Properties predicted by machine learning:

Task: estimate the ML-r²SCAN result for Hf3Pd12Cd (space group P4/mmm).
Answer: interband ε2 (2 eV) 36.7

Q: What does ML-r²SCAN give for tetragonal ZnSc5Mn2 (space group I4/mmm, #139)?
A: The interband ε2 (2 eV) is 14.9.

Task: estimate the ML-r²SCAN result for orthorhombic Ga2NiSr (space group Cmcm, #63).
Answer: interband ε2 (2 eV) 9.7

Q: What does ML-r²SCAN give for tetragonal NbTa5Sb2 (space group P-4m2, #115)?
A: The interband ε2 (2 eV) is 27.0.

Q: What does ML-r²SCAN give for tetragonal Mo9GaAlTiN13 (space group P4/mmm, #123)?
A: The interband ε2 (2 eV) is 18.1.

Q: What does ML-r²SCAN give for tetragonal Ga3Ag4ScSr2 (space group P-4m2, #115)?
A: The interband ε2 (2 eV) is 13.4.

Q: What does ML-r²SCAN give for monoclinic SnMg2SbO6 (space group P2_1/m, #11)?
A: The interband ε2 (2 eV) is 0.591.

Q: What does ML-r²SCAN give for orthorhombic YIrGeSn (space group Cmcm, #63)?
A: The interband ε2 (2 eV) is 15.3.

Task: estimate the ML-r²SCAN result for tetragonal Sn4In15Sr (space group P4/mmm, #123).
Answer: interband ε2 (2 eV) 20.1

Q: What does ML-r²SCAN give for orthorhombic AlCuMg (space group Imma, #74)?
A: The interband ε2 (2 eV) is 28.7.

Task: estimate the ML-r²SCAN result for rhombohedral La2Ca3 (space group R-3m, #166).
Answer: interband ε2 (2 eV) 11.9

Q: What does ML-r²SCAN give for orthorhombic Cu2P (space group Pnma, #62)?
A: The interband ε2 (2 eV) is 9.7.

Task: estimate the ML-r²SCAN result for LaCaAgGe (space group F-43m).
Answer: interband ε2 (2 eV) 17.7

Task: estimate the ML-r²SCAN result for Hf4Ti4NbPt6Rh (space group P-3).
Answer: interband ε2 (2 eV) 23.6

Task: estimate the ML-r2SCAN+rVV10 result for hexagonal Nb3ScTe3 (space group P6_3/m, #176).
Answer: interband ε2 (2 eV) 16.1

Task: estimate the ML-r²SCAN result for Sc5Ag6Rh (space group Immm).
Answer: interband ε2 (2 eV) 10.1